Surrogate-model predictions for materials that may not exist:

ML-r2SCAN run on Sr6Nb4O15 (121) in P-1 finished: DFT-r2SCAN adsorption energy of atomic fluorine = -3.02 eV